Formula & Symmetry & Functional & Phonon free energy Fph(600 K) [meV per atom] \\
\hline
Bi₂Cu₂O₅ & #55 & ML-DFT-r2SCAN & -95 \\
AgCrSnS₄ & #4 & ML-DFT-r2SCAN & -133 \\
CuMg₁₅S₁₆ & #139 & ML-r²SCAN+rVV10 & -101 \\
TlCaCo₂F₈ & #38 & ML-r²SCAN+U & -121 \\
beryllium chloride (BeCl₂) & #166 & ML-r²SCAN+U+rVV10 & -100 \\
MnScF₆ & #15 & ML-r²SCAN+U & -85 \\
BeSi₃HgSe₅S₃ & #2 & ML-DFT-r2SCAN & -133 \\
Se₂O₃(PO₄)₂ & #62 & ML-DFT-r2SCAN & -6 \\
BaNi₂In₉ & #191 & ML-DFT-r2SCAN & -242 \\
Ag₃(SeO₄)Cl & #216 & ML-DFT-r2SCAN & -155 \\
Pd2AsSe & P21/c & ML-r²SCAN+rVV10 & -183 \\
BaSc₂FeCuO₆ & #2 & ML-r²SCAN+U & -67 \\
CaAg₂NiF₈ & #10 & ML-DFT-r2SCAN & -118 \\
Al₃Te₂H₂OF & #59 & ML-DFT-r2SCAN & -35 \\
Tl₂CdGeTe₂S₂ & #42 & ML-r²SCAN+rVV10 & -245 \\
ErGaSe₂ & #8 & ML-r²SCAN+rVV10 & -196 \\